ML-r²SCAN predicts that VRe₆Sn₄ (space group I4/mmm, tetragonal) has a predicted band-gap energy of 0.00 eV.